crystal	theory	remark	result
a-Ge8Si15Sb32Te45 (at.%)	an ML model of a learned potential	-	density 5.3 g/cm³
MgS0.1875Se0.8125/In0.0625Ga0.9375P0.6875Sb0.3125 heterojunction (substrate: GaAs0.625Sb0.375(001))	ML-HSE06 + SOC	this method failed a lab check	hole barrier from the first layer into the second -2.1 eV